a-Si0.73Sr0.27O1.73 by an ML model of a learned potential → mass per unit volume 2.89 g/cc